Machine-learning estimates, not calculations

4H-SiC (P63mc), Be on Si's site next to interstitial Cu / ML-DFT-HSE06 / E_bind for Fermi energy at mid-gap (positive means attraction): 2.29 eV
alpha-SnO, sodium-zinc pair (Na_Sn–Zn_Sn) / surrogate DFT-HSE06 / E_bind for neutral defects (positive means attraction): 0.16 eV
α-quartz GeO2 (P3121, trigonal), sulfur-scandium pair (S_O–Sc_Ge) / ML-predicted DFT-HSE06 / E_bind for neutral defects (positive means attraction): 1.51 eV
ZnGaInO4 (P2/m, monoclinic), rhenium-vacancy pair (Re_Ga–v_Ga), ordered alloy structure / ML-DFT-HSE06 / E_bind for neutral defects (positive means attraction): 5.79 eV
wurtzite GaN, magnesium-sodium pair (Mg_Ga–Na_i) / ML-estimated DFT-HSE06 / E_bind for Mg_Ga (q = -1) + Na_i (q = +1) → (Mg_Ga–Na_i) (q = 0) (positive means attraction): 0.61 eV
wurtzite AlN, hafnium-manganese pair (Hf_Al–Mn_Al) / ML-estimated DFT-HSE06 / E_bind for Hf_Al (q = +1) + Mn_Al (q = +2) → (Hf_Al–Mn_Al) (q = +3) (positive means attraction): -1.06 eV
monoclinic ZrO2, aluminum-zinc pair (Al_Zr–Zn_Zr) / surrogate DFT-HSE06 / E_bind for Al_Zr (q = -1) + Zn_Zr (q = 0) → (Al_Zr–Zn_Zr) (q = -1) (positive means attraction): 1.15 eV
A-type La2O3, titanium-oxygen pair (Ti_La–O_i) / ML-DFT-HSE06 / E_bind for Fermi energy at mid-gap (positive means attraction): 1.09 eV
sphalerite-type CdTe, fluorine-phosphorus pair (F_Te–P_Te) / surrogate DFT-HSE06 / E_bind for F_Te (q = +1) + P_Te (q = +1) → (F_Te–P_Te) (q = +2) (positive means attraction): 0.2 eV
Ge-I, indium-copper pair (In_Ge–Cu_i) / ML-estimated DFT-HSE06 / E_bind for In_Ge (q = -1) + Cu_i (q = +1) → (In_Ge–Cu_i) (q = 0) (positive means attraction): 0.37 eV
sphalerite ZnTe, zirconium-hydrogen pair (Zr_Zn–H_i) / estimated DFT-HSE06 / E_bind for Zr_Zn (q = +2) + H_i (q = +1) → (Zr_Zn–H_i) (q = +3) (positive means attraction): -0.46 eV
ferroelectric orthorhombic HfO2, indium-nickel pair (In_Hf–Ni_Hf) / ML-estimated DFT-HSE06 / E_bind for In_Hf (q = -1) + Ni_Hf (q = -2) → (In_Hf–Ni_Hf) (q = -3) (positive means attraction): -0.14 eV
ZB GaAs, nitrogen-carbon pair (N_As–C_i) / surrogate DFT-HSE06 / E_bind for Fermi energy at mid-gap (positive means attraction): 1.25 eV
2H-MoS2, oxygen-phosphorus pair (O_S–P_Mo) / ML-predicted DFT-HSE06 / E_bind for neutral defects (positive means attraction): 0.16 eV
monoclinic Ga2O3, tungsten-cobalt pair (W_Ga–Co_i) / ML-predicted DFT-HSE06 / E_bind for Fermi level at the host's own trapped hole's level (positive means attraction): -2.95 eV
sinoite (Si2N2O), gallium-silicon pair (Ga_Si–Si_N) / surrogate DFT-HSE06 / E_bind for Ga_Si (q = +1) + Si_N (q = +2) → (Ga_Si–Si_N) (q = +3) (positive means attraction): 4.47 eV
ZrHfO4 (Pc, monoclinic), carbon-calcium pair (C_Zr–Ca_Zr), ordered alloy structure / ML-predicted DFT-HSE06 / E_bind for neutral defects (positive means attraction): 1.54 eV
cubic diamond (C), arsenic-chromium pair (As_C–Cr_i) / ML-estimated DFT-HSE06 / E_bind for As_C (q = 0) + Cr_i (q = -1) → (As_C–Cr_i) (q = -1) (positive means attraction): 3.19 eV
zinc-blende ZnS (F-43m, cubic), fluorine-tin pair (F_S–Sn_Zn) / surrogate DFT-HSE06 / E_bind for Fermi energy at the conduction band edge (positive means attraction): 1.56 eV
α-Al2O3 (R-3c, rhombohedral), boron-lanthanum pair (B_Al–La_Al) / ML-estimated DFT-HSE06 / E_bind for Fermi energy at the valence band edge (positive means attraction): 0.13 eV
2H-WSe2, lanthanum-vacancy pair (La_W–v_W) / estimated DFT-HSE06 / E_bind for La_W (q = -1) + v_W (q = 0) → (La_W–v_W) (q = -1) (positive means attraction): 1.98 eV
wurtzite ZnO (P63mc), Ta on Zn's site next to interstitial H / ML-estimated DFT-HSE06 / E_bind for Ta_Zn (q = +1) + H_i (q = +1) + 2 e⁻ → (Ta_Zn–H_i) (q = 0) (positive means attraction): -0.3 eV
rhombohedral LaAlO3 (R-3c), Ge on Al's site next to K on Al's site / ML-DFT-HSE06 / E_bind for Ge_Al (q = +1) + K_Al (q = 0) → (Ge_Al–K_Al) (q = +1) (positive means attraction): 0.26 eV
diamond cubic Si, hafnium-phosphorus pair (Hf_Si–P_Si) / ML-DFT-HSE06 / E_bind for Hf_Si (q = 0) + P_Si (q = +1) → (Hf_Si–P_Si) (q = +1) (positive means attraction): 0.38 eV
BN (F-43m, cubic), lutetium-oxygen pair (Lu_B–O_i) / estimated DFT-HSE06 / E_bind for Fermi energy at the conduction band edge (positive means attraction): 1.55 eV
beta-Si3N4 (P63/m), Fe on Si's site next to interstitial C / ML-DFT-HSE06 / E_bind for Fe_Si (q = 0) + C_i (q = +1) → (Fe_Si–C_i) (q = +1) (positive means attraction): 1.85 eV
alpha-quartz SiO2 (P3221), B on Si's site next to interstitial O / estimated DFT-HSE06 / E_bind for neutral defects (positive means attraction): 1.99 eV
bixbyite In2O3 (Ia-3, cubic), lanthanum-sodium pair (La_In–Na_i) / surrogate DFT-HSE06 / E_bind for Fermi energy at mid-gap (positive means attraction): 0.08 eV
zinc-blende InP, cadmium-rhenium pair (Cd_In–Re_In) / estimated DFT-HSE06 / E_bind for Cd_In (q = -1) + Re_In (q = +2) → (Cd_In–Re_In) (q = +1) (positive means attraction): 0.61 eV
CuAu-I ordered GaInAs2 (P-4m2, tetragonal), copper-manganese pair (Cu_In–Mn_i), ordered alloy structure / estimated DFT-HSE06 / E_bind for Cu_In (q = -1) + Mn_i (q = +2) → (Cu_In–Mn_i) (q = +1) (positive means attraction): 1.47 eV
zinc-blende AlAs (F-43m), Sn on Al's site next to Te on As's site / ML-DFT-HSE06 / E_bind for Fermi energy at mid-gap (positive means attraction): -0.51 eV